(100)-oriented ordered Ta₀.₅Nb₀.₅O₂ surface in No. 12, from the bulk band edges by ML-HSE06 -> VBM depth below vacuum 4.57 eV
(112̄1)-oriented Sr₂SnO₄ surface in No. 189, from the bulk band edges by ML-HSE06 -> VBM depth below vacuum 5.77 eV
LiSr2Fe2N3 in C2/c, (010) surface, from the bulk band edges by ML-HSE06 -> VBM depth below vacuum 2.27 eV
(0001)-oriented DyZnPO surface in No. 166, from the bulk band edges by ML-HSE06 (remark: 4f levels left out) -> VBM depth below vacuum 4.48 eV
(010)-oriented Mg₃Te₂Se surface in No. 9, from the bulk band edges by ML-r2SCAN+rVV10 -> VBM depth below vacuum 6.22 eV
(101̄0)-oriented SiO₂ surface in No. 182, from the bulk band edges by ML-HSE06 -> VBM depth below vacuum 9.94 eV
(001)-oriented As₂P₂Se₅O₅ surface in No. 2, from the bulk band edges by ML-r2SCAN -> VBM depth below vacuum 6.21 eV
(013)-oriented Ca₂OSe surface in No. 47, from the bulk band edges by ML-r2SCAN -> VBM depth below vacuum 4.40 eV
(111)-oriented Li₃FeN₂ surface in No. 51, from the bulk band edges by ML-r2SCAN -> VBM depth below vacuum 2.98 eV
(0001)-oriented Ni₂GaAlS₅ surface in No. 160, from the bulk band edges by ML-HSE06 -> VBM depth below vacuum 5.80 eV
(302̄)-oriented K₂Al(SO₄)₂·6H₂O surface in No. 14, from the bulk band edges by ML-HSE06 -> VBM depth below vacuum 7.54 eV
Zn2ZrO4 in C2/m, (11-1) surface, from the bulk band edges by ML-HSE06 -> VBM depth below vacuum 7.22 eV
(011̄8)-oriented YNiF₆ surface in No. 166, from the bulk band edges by ML-HSE06 -> VBM depth below vacuum 10.06 eV
(011̄5)-oriented NaDyTe₂ surface in No. 166, from the bulk band edges by ML-r2SCAN (remark: 4f levels left out) -> VBM depth below vacuum 4.92 eV
SrLa2Cu2O6 in I4/mmm, (101) surface, from the bulk band edges by ML-r2SCAN -> VBM depth below vacuum 3.90 eV
(102)-oriented Cd₃VS₅(SH)₃ surface in No. 11, from the bulk band edges by ML-r2SCAN+U -> VBM depth below vacuum 5.75 eV